Estimated by a model fitted to DFT

formula  method  remark  result
P6/mmm MgB2(10-11) on Im-3m Mo(110)  ML-r2SCAN+rVV10  -  separation work 4.24 J m-2
Ta(100)/TlBiTe2(0001) interface  ML-r2SCAN+rVV10  this method failed a lab check: work of separation  separation work 2.12 J m-2
Fm-3m Au(110) on P-6m2 InSe(0001)  ML-r2SCAN+rVV10  this method failed a lab check: work of separation  separation work 0.64 J m-2
CoGe2(110)/NaBr(110) interface  ML-r2SCAN+rVV10  this method failed a lab check: work of separation  separation work 0.68 J m-2
tetragonal MoO2(101)/SiO2(101) (P41212) interface  ML-r2SCAN+rVV10  this method failed a lab check: work of separation  separation work 2.86 J m-2
6H SiC(0001)A/B6P(0001) interface  ML-r2SCAN+rVV10  -  separation work 4.29 J m-2
P63/mmc Nb2GaC(0001) on P6/mmm YGa2(0001)  ML-r2SCAN+rVV10  -  separation work 3.7 J m-2
Ra(100)/TaRuSb(110) interface  ML-r2SCAN+rVV10  this method failed a lab check: work of separation  separation work 1.33 J m-2
Hf(10-10)/CaO(100) interface  ML-r2SCAN+rVV10  this method failed a lab check: work of separation  separation work 1.44 J m-2
NbGa3(101)/Nb5Ge3(110) interface  ML-r2SCAN+rVV10  -  separation work 3.89 J m-2
Pm-3m ZrRh3(100) on I4/mmm SrGa4(101)  ML-r2SCAN+rVV10  -  separation work 3.89 J m-2
TaSe3(001)/Ti3Se4(10-10) interface  ML-r2SCAN+rVV10  -  separation work 1.35 J m-2
La(001) on Ga2O3(100) (β-gallia structure)  ML-r2SCAN+rVV10  this method failed a lab check: a work of adhesion's change between two substrates  ideal work of separation (W_sep) 1.61 J m-2
ZrTe3(001)/SrZnF4(001) interface  ML-r2SCAN+rVV10  this method failed a lab check: work of separation  separation work 0.3 J m-2
Ag(100)/CsAuCl3(112) interface  ML-r2SCAN+rVV10  this method failed a lab check: work of separation  separation work 0.91 J m-2
Ti9Se2(100)/hexagonal CdSe(11-20) interface  ML-r2SCAN+rVV10  this method failed a lab check: work of separation  separation work 2.4 J m-2
CaGeN2(001)/PdS2(001) interface  ML-r2SCAN+rVV10  -  separation work 1.46 J m-2
Pb(111)/La-terminated X1 oxyorthosilicate-structured La2SiO5(010) interface  ML-r2SCAN+rVV10  this method failed a lab check: a work of adhesion's change between two substrates  ideal work of separation (W_sep) 0.59 J m-2
Te3SeO8(001)/SnSe(100) (Pnma) interface  ML-r2SCAN+rVV10  -  separation work 0.26 J m-2
La3TaO7(001)/CdTe(110) interface  ML-r2SCAN+rVV10  -  separation work 0.54 J m-2
PdTe(10-10)/Hf3Al3C5(0001) interface  ML-r2SCAN+rVV10  -  separation work 2.14 J m-2
Pm-3m Sc3InN(110) on Fddd TiSi2(111)  ML-r2SCAN+rVV10  -  separation work 2.25 J m-2
P63/mmc TaS2(0001) on P63/mmc La(0001)  ML-r2SCAN+rVV10  -  separation work 2.6 J m-2
P2O5(100)/NbFeSb(110) interface  ML-r2SCAN+rVV10  -  separation work 0.51 J m-2